(310) tetragonal TaNb4S4 surface [I4/m] by ML-PBEsol -> WF 3.81 eV
(11-20) hexagonal BaRe3N6 surface [P-62m] by ML-r²SCAN -> WF 4.54 eV
(111) tetragonal Pd3Ge2 surface [P4/mbm] by ML-PBEsol -> WF 4.76 eV
(100) cubic Co2CO surface [Fd-3m] by ML-r²SCAN -> WF 4.81 eV
(112) tetragonal Mg2Ti9Co2I5 surface [P-4m2] by ML-r2SCAN+rVV10 -> WF 3.66 eV
La3GaN [Pm-3m], (210) surface by ML-r²SCAN -> WF 2.55 eV
(31-1) monoclinic Pd4Cu5As surface [C2/m] by ML-r²SCAN -> WF 4.81 eV
(112) tetragonal Ho3Ti7Fe11B7 surface [P4/mmm] by ML-r²SCAN -> WF 3.56 eV